{"formula": "amorphous Zr77B16C7", "xc": "ML-DFT-r2SCAN", "remark": "a learned potential made the glass; the modulus is about 15% above a fully relaxed glass's", "Young's modulus [GPa]": 90}
{"formula": "tetragonal BeSiAs2", "sg": "I-42d, tetragonal", "case": "Sb-on-Si substitution", "xc": "ML-r²SCAN with HSE06 band edges", "remark": "further charges may be stable", "transition level above valence band (+1/0) [eV]": 1.39}
{"formula": "orthorhombic HfGe3", "sg": "Pmma, orthorhombic", "case": "(001)-oriented surface", "xc": "ML-DFT-r2SCAN", "work function [eV]": 4.56}
{"formula": "face-centered cubic Rh", "case": "dilute limit of Cr doping", "xc": "ML-DFT-r2SCAN", "heat of solution from its element [eV]": -0.57}
{"formula": "amorphous aluminum boron oxide (B/(Al+B) = 0.17)", "xc": "ML-r²SCAN+rVV10", "remark": "a learned potential made the glass", "formation energy [eV/atom]": -3.10}
{"formula": "MnTh2Ni6Mg7Si2", "sg": "Cm", "xc": "ML-DFT-r2SCAN", "bulk modulus [GPa]": 89}
{"formula": "indium arsenide/In0.75Ga0.25As0.375P0.625 on GaAs(110)", "xc": "ML-HSE06 with spin–orbit coupling", "remark": "this method failed a lab check", "hole barrier from the first layer into the second [eV]": 0.47}
{"formula": "Ba solute in Cu at 700 K", "xc": "ML-DFT-r2SCAN", "free energy of segregation to grain boundaries [eV]": -2.29}
{"formula": "trigonal USnZnO6", "sg": "P3, trigonal", "xc": "ML-DFT-r2SCAN", "electronic permittivity by r2SCAN": 4.95}
{"formula": "rhombohedral BePd3Si4", "sg": "R-3m, rhombohedral", "xc": "ML-DFT-r2SCAN", "phonon-limited resistivity at 300 K [μΩ cm]": 15.8}
{"formula": "a-As–Sb–Te–Se (36 at.% As, 11 at.% Sb, 16 at.% Te and 37 at.% Se)", "xc": "an ML model of a learned potential", "density [g/cm³]": 4.79}
{"formula": "triclinic PaO4Ga", "sg": "P-1, triclinic", "case": "(100)-oriented surface", "xc": "ML-DFT-r2SCAN", "ionization energy [eV]": 7.14}